# Approximate values from a learned model

We ran ML-DFT-r2SCAN on MgIrPdGa (Pmmm) and found that its G is 75 GPa.
We ran ML-r²SCAN with hybrid band edges on an amorphous Al₀.₆Si₀.₄O₁.₇ gate dielectric on Ga₂AsP (remark: a learned potential made the glass; this method failed a lab check) and found that its electron barrier from the semiconductor into the insulator is 2.7 eV.
We ran an ML model of an optimally tuned hybrid with spin-orbit coupling on AgCd₂AlSe₄ (I4̄2m, No. 121) and found that its estimated band gap Eg is 2.2 eV.
We ran ML-DFT-r2SCAN on neutral V_N in Sc₄TiN₄ (R3̄m, No. 166) (in the nitrogen-rich limit) and found that its defect formation enthalpy ΔHf is 4.6 eV.
When Rb₂LiAlSb₂ (Ibam, No. 72) is calculated with ML-r²SCAN+rVV10, the effective mass of holes is 0.8 m_e.
We ran ML-DFT-r2SCAN on neutral V_Ti in Co₂TiSi (Fm3̄m, No. 225) (in the titanium-rich limit) and found that its defect formation enthalpy ΔHf is 2.9 eV.
We ran ML-r²SCAN+rVV10 with HSE06 band edges on the platinum(111)/AlGa₃N₄(010) [wurtzite (11-20)] interface (remark: this method failed a lab check) and found that its n-SBH is 1.8 eV.
When the iron(110)/cubic hafnium oxide (110) interface is calculated with ML-r²SCAN+rVV10 with HSE06 band edges (remark: this method failed a lab check), the n-SBH is 1.6 eV.
We ran ML-DFT-r2SCAN on Tl₃BeF₅ (I4/mcm, No. 140) and found that its effective mass of holes is 1.5 m_e.
When bilayer Zr2PS2 is calculated with ML-r²SCAN+rVV10 (remark: this method failed a lab check), the interlayer separation energy is 0.33 J m-2.
When K₅AuP₂(0001) (P6₃/mmc, No. 194) (from the bulk band edges) is calculated with ML-r²SCAN+rVV10, the ionization potential is 1.8 eV.
We ran ML-DFT-r2SCAN on Mg2RuPt9 (P4/mmm) and found that its Drude plasma energy ħΩ_p is 4.0 eV.
When Ba₃Al on an amorphous alumina substrate, with 2 interfacial O atoms per nm² is calculated with ML-DFT-r2SCAN (remark: a learned potential made the glass; this method failed a lab check), the EWF is 3.1 eV.
We ran ML-r²SCAN+rVV10 with HSE06 band edges on cubic hafnium oxide (110) with a platinum diarsenide (100) overlayer and found that its hole barrier from the film into the substrate is 2.9 eV.
When Ca₈Ag₂In(010) (Cm, No. 8) is calculated with ML-DFT-r2SCAN, the work function φ is 2.9 eV.
We ran ML-DFT-r2SCAN on Sr₃Sc(BO₃)₃ (R3̄, No. 148) and found that its bulk modulus B is 91 GPa.